# ML estimates for real and hypothetical materials

Compound	Space group	Case	Method	Remark	Transition level above valence band (0/-1) [eV]
SrAgP	P6₃/mmc	C(P)	ML-r2SCAN with HSE06 band edges	further charges may be stable	0.00
MgSnN₂	I4̄2d	In(Sn)	ML-HSE06	further charges may be stable	0.57
SrNiSbS₃	P2₁2₁2₁	N(S)	ML-HSE06	further charges may be stable	0.47
HfW2O8	P213	Cl on O's site	ML-HSE06	further charges may be stable	4.87
BaCa₂Si₃O₉	P1̄	K(Ba)	ML-r2SCAN with HSE06 band edges	further charges may be stable	1.63
Bi2Te3	R-3m	Al on Bi's site	ML-HSE06	further charges may be stable	0.93
Sr₃Te₂Se	Immm	Fe(Te)	ML-r2SCAN+rVV10 with HSE06 band edges	further charges may be stable	1.81
RbZn2(BO3)Cl2	R32	Mn on B's site	ML-HSE06	further charges may be stable	3.04